ML-r²SCAN gives LaNiZnGe₂ (I-4m2, no. 119) a modulus of elasticity in shear of 58 GPa.

ML-r2SCAN+D4 predicts that Ac₄Ba₂F (R-3m, no. 166) has a modulus of elasticity in shear of 10.0 GPa.

ML-r2SCAN+U gives CaMnSi2O6 (C2/m) a modulus of elasticity in shear of 54 GPa.

ML-r²SCAN gives LiNiSn (P-62m, no. 189) a modulus of elasticity in shear of 35.2 GPa.

ML-r2SCAN+U predicts that CoAlF₆ (C2, no. 5) has a modulus of elasticity in shear of 53 GPa.

ML-r²SCAN predicts that NaScTe₂ (R-3m, no. 166) has a modulus of elasticity in shear of 22.8 GPa.

ML-r²SCAN predicts that Y₆Co₂Ge (Immm, no. 71) has a modulus of elasticity in shear of 31.8 GPa.

ML-r²SCAN gives BaCuZr₃ (I4mm, no. 107) a modulus of elasticity in shear of 23.0 GPa.

ML-r²SCAN gives Dy₂Rh₃Si₅ (C2/c, no. 15) a modulus of elasticity in shear of 73 GPa.

ML-r2SCAN+rVV10 predicts that Gd2MgSiAs4 (P21/m) has a modulus of elasticity in shear of 42.3 GPa.

ML-r²SCAN gives Ta₃V₂Ru (R-3m, no. 166) a modulus of elasticity in shear of 95 GPa.

ML-r2SCAN+rVV10 gives Si3BN5 (P63/mmc) a modulus of elasticity in shear of 79 GPa.

ML-r²SCAN predicts that Ru2GaAl (I4mm) has a modulus of elasticity in shear of 111 GPa.

ML-r2SCAN+rVV10 predicts that MgV2O6 (Pbcn) has a modulus of elasticity in shear of 72 GPa.

ML-r2SCAN+rVV10 predicts that Sn₃Te₂Se (Pnma, no. 62) has a modulus of elasticity in shear of 17.8 GPa.

ML-r2SCAN+rVV10 gives RaPb₂TeSe₂ (P-3m1, no. 164) a modulus of elasticity in shear of 24.4 GPa.